ML estimates for known or invented materials:

When Ca7MgCd8O16 (Pmmn) is calculated with ML-PBE0, the estimated band gap is 3.5 eV. When Zr3Co on top of a-ZrO2 is calculated with ML-DFT-r2SCAN (remark: a learned potential made the glass; this method failed a lab check), the effective work function is 3.7 eV. When P-3c1 Mg4Ta2O9(0001) on P-4m2 InGaSb2(100) [zincblende (110)] is calculated with ML-r2SCAN+rVV10 with HSE06 band edges, the valence offset (film less substrate) is -2.5 eV. When CsAlP2Se6S(11-1) surface (C2) (from the bulk band edges) is calculated with ML-r2SCAN+rVV10, the ionization energy is 5.7 eV. When GdAc3O6 (C2/c) is calculated with ML-DFT-r2SCAN, the electronic permittivity is 4.0. We ran ML-DFT-r2SCAN on AgZn in contact with 6H-SiC(0001) and found that its interface energy is 1.8 J/m². We ran ML-r2SCAN+rVV10 on TlPdSbSe3 (P212121) and found that its hole mass is 0.9 m_e. When VNi2 on Cd2SeTe(110) is calculated with ML-r2SCAN with HSE06 band edges (remark: this method failed a lab check), the electron barrier is -0.3 eV. We ran ML-DFT-r2SCAN on Ni2Pt3Rh (P63/mmc) and found that its shear modulus is 92 GPa. When In0.4375Ga0.5625As/In0.125Ga0.875As on AlAs(001) is calculated with ML-HSE06 + SOC (remark: this method failed a lab check), the hole barrier from the first layer into the second is 0.1 eV. We ran ML-RPBE on PbV2O2(110) surface (P42/m) and found that its adsorption energy of H by RPBE is -0.2 eV. When amorphous Ge24As30Te35Se11 is calculated with ML-DFT-HSE06 (remark: a learned potential made the glass), the estimated gap without tail states is 1.5 eV. We ran ML-r2SCAN+rVV10 on (HfO2)0.663(La2O3)0.124(SiO2)0.213 glass (remark: a learned potential made the glass) and found that its density is 7.4 g/cm³. We ran ML-r2SCAN with hybrid band edges on the SiGe3/a-CaO interface (remark: a learned potential made the glass; this method failed a lab check) and found that its electron barrier is 1.7 eV. When InSiPS (R-3m) is calculated with ML-DFT-HSE06, the estimated band gap is 1.2 eV. We ran ML-DFT-r2SCAN on the (221) surface of Al2TcFe (Fm-3m) and found that its work function is 4.4 eV. When MgAg2SiTe4 (I-42m) is calculated with ML-DFT-HSE06, the electronic permittivity is 7.4. When (HfO2)0.33(SnO2)0.25(WO3)0.22(MgO)0.2 glass is calculated with ML-r2SCAN+rVV10 (remark: a learned potential made the glass), the Young's modulus is 103 GPa. When Mn12Ge5 (C2/m) is calculated with ML-DFT-r2SCAN, the plasma frequency is 2.0 eV. When amorphous In76Zn24 oxide is calculated with ML-r2SCAN+rVV10 (remark: a learned potential made the glass), the formation energy is -1.7 eV/atom. When TbY6SnSb6Pd5(10-10) surface (P3) is calculated with ML-DFT-r2SCAN, the work function is 3.9 eV. We ran ML-HSEsol on Ba2AsCl (R-3m) and found that its electronic permittivity is 5.1. We ran ML-BEEF-vdW, on RPBE's structures on Al15BC8S8(101) surface (C2) and found that its adsorption energy of CO by BEEF-vdW is -1.2 eV. We ran ML-DFT-r2SCAN on W4S9 (R3m) and found that its shear modulus is 27 GPa. We ran ML-r2SCAN+rVV10 on the interface between Ga(010) and SrO(110) (remark: this method failed a lab check) and found that its work of separation is 1.5 J/m². We ran ML-DFT-r2SCAN on the (110) surface of Y3Ti2Sn2Al (Cmcm) and found that its surface energy is 1.3 J/m². When TlIr2Sn2Ge2 (R-3m) is calculated with ML-DFT-r2SCAN, the bulk modulus is 66 GPa. We ran ML-DFT-r2SCAN on GaPt on amorphous HfO2 (remark: a learned potential made the glass) and found that its unrelaxed work of separation is 1.2 J/m². When PdCa on top of a-ZrO2 is calculated with ML-DFT-r2SCAN (remark: a learned potential made the glass; this method failed a lab check), the effective work function is 3.6 eV. When La2Sn5 in contact with In2AsP(110) is calculated with ML-r2SCAN with HSE06 band edges (remark: this method failed a lab check), the electron barrier is -0.1 eV. We ran ML-r2SCAN+U on the Ru–Co exchange defect in Ca2CoRuO6 (P-1) (charge: 0) and found that its energy to exchange two nearby atoms is 0.8 eV. We ran ML-DFT-r2SCAN on the (201) surface of Ba3Cr2Ru3O15 (P21/m) and found that its surface energy is 0.7 J/m².